Crystal & Symmetry & Case & Theory & Energy cost of swapping two nearby atoms [eV] \\
\hline
tetragonal YCoCH & P42/mmc & paired H-on-C and C-on-H antisites, charge: 0 & ML-r²SCAN & 0.98 \\
tetragonal La3AlIn3PN & P4/mmm & paired Al-on-La and La-on-Al antisites, charge: 0 & ML-r²SCAN+rVV10 & 2.55 \\
YRu2Ni2 & I4/mmm & Ru and Ni on each other's sites, charge: 0 & ML-r²SCAN & 0.24 \\
monoclinic CdZn2Cl5 & C2/m & paired Zn-on-Cd and Cd-on-Zn antisites, charge: 0 & ML-r²SCAN+rVV10 & 0.25 \\
Ni2TiTe3 & C2/m & Ni and Ti on each other's sites, charge: 0 & ML-r²SCAN & 1.67 \\
Y4MgGaCo9Ge8C2 & P3m1 & Ga and Co on each other's sites, charge: 0 & ML-r²SCAN & 1.31 \\
tetragonal MgBe4S5 & I-4m2 & paired Be-on-Mg and Mg-on-Be antisites, charge: 0 & ML-r²SCAN+rVV10 & -0.34 \\
cubic Mn6ScO8 & Fm-3m & paired Sc-on-Mn and Mn-on-Sc antisites, charge: 0 & ML-r²SCAN & 0.14 \\